Surrogate-model predictions

baddeleyite-type HfO2, Zr_Hf-H_i pair / ML-HSE06 / binding energy (positive if they attract) (Fermi level at mid-gap) 0.01 eV
3C-SiC, single Si vacancy and Te occupying one C site on neighbouring sites / surrogate HSE06 / neutral-state association energy 5.82 eV